Read every value below as a machine-learned estimate of what the stated method would give, not as a calculation or measurement. Some random noise has been added.

We consider one Te atom in place of a host Ge atom at the buried interface of TiAl2-covered Ge(001) (remark: an idealized interface), for which the ML-estimated r²SCAN minimum segregation energy (interface minus semiconductor interior, at the most favourable site) is -2.03 eV.
Using ML-estimated HSE, we find that the binding energy (positive if they attract) (between neutral defects) for the Ta-B pair (Ta_Ge–B_i) in diamond-cubic germanium (Fd-3m) is 1.78 eV.
Here the binding energy (positive if they attract) (between neutral defects) for the gold–bismuth complex (Au_i–Bi_O) in wurtzite zinc(II) oxide (No. 186) is given by ML-estimated HSE as 0.5 eV.
With ML-estimated HSE, the pairing energy (positive = bound) for neutral defects for a Cr_Si-N_i pair in diamond cubic silicon (Fd-3m) is about 2.5 eV.
The entry for S substituting for Si at the Pt/Si(110) interface (remark: an idealized interface) records the ML-estimated r²SCAN interface segregation energy as -2.2 eV.
We report the ML-estimated HSE binding energy of the complex for neutral pair from neutral constituents (> 0 is attractive) for vanadium on Si's site next to interstitial Cl in diamond cubic Si (Fd-3m) as 2.2 eV.
With ML-estimated r²SCAN, the segregation energy (minimum dopant energy over interface sites minus its energy within the semiconductor) for the Ta/Ge(110) heterointerface hosting a single W interstitial (remark: an idealized interface) is about -3.8 eV.
The short answer is that the ML-estimated HSE association energy (energy released on pairing) for neutral pair from neutral constituents for Sn on W's site next to interstitial B in 2H-WS2 (P63/mmc) is 2.8 eV.
When a complex of substitutional Ag and substitutional S in silicon (Si) is treated with ML-estimated HSE, the E_bind (positive means attraction) for neutral defects is 2.4 eV.
We consider a Se atom occupying a S lattice site neighboring a Fe interstitial defect in 2H-molybdenum disulfide (P63/mmc), for which the ML-estimated HSE pairing energy (neutral pair from neutral constituents, positive = bound) is 0.2 eV.
The interfacial segregation energy that ML-estimated r²SCAN assigns to one Na atom in an interstitial position at the buried interface of Pt-covered Ge(110) (remark: an idealized interface) is -1.2 eV.
Result for aluminum in an interstitial position neighboring beryllium replacing indium in IGZO (InGaZnO4) (P2/m, ordered alloy), ML-estimated HSE level, binding energy (positive if they attract) (between neutral defects): about 5.1 eV.
In the ML-estimated HSE description of the complex formed by a H substitutional on Ge and Zr at an interstitial site in zinc-blende Si₀.₅Ge₀.₅ (F-43m, cubic, modeled as an ordered alloy), the complex binding energy (neutral defects, > 0 is attractive) is 2.6 eV.
Modelling a hydrogen–bismuth defect pair (H_O–Bi_O) in monoclinic hafnium oxide (P21/c, #14) with ML-estimated HSE, one finds that the binding energy (neutral pair from neutral constituents, positive = bound) is 0.49 eV.
